Estimates, from a fitted model

Table. ML-estimated lattice constant a [Å].
DyCoPd (I41md, #109) = 6.65
HoSnIn (F-43m, #216) = 5.358
Ge4Rh (I41/acd) = 6.82
Be2Li8Sn3 (R3c) = 6.182
SrYbSi2Al2O2S5 (P63mc) = 7.83
Ba1.96Sn0.04B2AsH3F18 (P63/mmc, #194) = 8.40
Cu0.735Ga0.71Ge0.285S1.6Mn0.4 (I-42d, #122) = 6.48
Rb2Zn3SiAs4 (I4/mmm, #139) = 4.702
KFe0.7Co0.3As (P4/nmm, #129) = 4.333
Hg4Rh (Im-3m) = 6.154
NdZn3Fe4O12 (Im-3, #204) = 7.56
KRb2FeH6 (Fm-3m, #225) = 9.57
Ti5Sn2Pt (I4/mcm) = 8.32
Mn0.18Co0.82Sb2O4 (P42/mbc, #135) = 8.90
Ba3Bi2Te6 (R-3m, #166) = 5.111
Nb0.9Eu0.1 (Im-3m, #229) = 7.66
Cs4SiS4 (P-43n, #218) = 12.49
La2O0.2946C2.6514 (I-43d, #220) = 10.89
HoSi(BCo)2 (P-62m, #189) = 7.14
B2Pt (P63/mmc, #194) = 3.259
Li0.75Na0.25AlO2 (I41/amd, #141) = 4.624
RbSc(SeS3)2 (P63mc, #186) = 9.13
Ce3Si6Sn20 (Fm-3m, #225) = 7.91
SiBiO3F (P-62c, #190) = 8.63
Ir0.3Os0.7 (P63/mmc) = 2.782
Pr0.85Tm0.15VO4 (I41/amd, #141) = 7.51
RbBiTe2 (R-3m, #166) = 4.571
ScSF (P4/nmm) = 3.819
As10Gd7Br (P-31m, #162) = 9.92
LuGe3 (Pm-3m, #221) = 4.282
CsTbSe2 (R-3m, #166) = 4.252
CoGa2S4 (Fd-3m) = 7.04